Estimates for ideal, clean interfaces

Crystal	Theory	Remark	Work of separation [J m⁻²]
tetragonal Cr5B3(112) on fcc Ni(100)	estimated r2SCAN+rVV10	-	4.71
B2 TiRe(110) on cubic CoSi(110)	estimated r2SCAN+rVV10	-	4.93
rhombohedral MoB2(01-12) on layered LiNbO2(0001)	estimated r2SCAN+rVV10	this method failed a lab check: work of separation	1.48
B2 TiTc(100) on trigonal BaMg2Sb2(0001)	estimated r2SCAN+rVV10	this method failed a lab check: work of separation	2.14
SiC(110) [F-43m] on cubic SrN2O6(100)	estimated r2SCAN+rVV10	-	1.17
cubic FeS2(100) on orthorhombic Sb2S3(100)	estimated r2SCAN+rVV10	-	0.47
cubic HfRu(110) on tetragonal FeNi(101)	estimated r2SCAN+rVV10	-	4.24
R-3m RbErS2(0001) on Fm-3m YN(100)	estimated r2SCAN+rVV10	-	0.17
fcc Pb(100) on orthorhombic YGe3(001)	estimated r2SCAN+rVV10	-	1.14
trigonal Ta2C(01-11) on perovskite Ti3AlC(100)	estimated r2SCAN+rVV10	-	4.3
cubic CuCl(110) on rhombohedral Bi2GeTe4(0001)	estimated r2SCAN+rVV10	-	0.26
P-3m1 PtTe2(0001) on Im-3m W(110)	estimated r2SCAN+rVV10	-	2.09
tetragonal WSi2(101) on cubic KCl(110)	estimated r2SCAN+rVV10	this method failed a lab check: work of separation	0.37
tetragonal PdHg(110) on cubic Nb3Sn(110)	estimated r2SCAN+rVV10	-	3.22
fcc Rh(111) on hexagonal Nb4AlC3(0001)	estimated r2SCAN+rVV10	-	5.77
rock-salt MgO(100) on rhombohedral NaHoS2(0001)	estimated r2SCAN+rVV10	-	0.36